Crystal  Symmetry  Case  Theory  Isotopically pure lattice thermal conductivity [W/(m K)]
AlSr2SbS5  Cmc21  for T = 300 K  ML-r2SCAN+rVV10  1.36